Neural-network predictions for possibly hypothetical materials (not first-principles results)

film of SiB₃ (110) on CaS (100) | ML-r2SCAN+rVV10 (remark: this method failed a lab check) | interface separation energy: 1.05 J/m²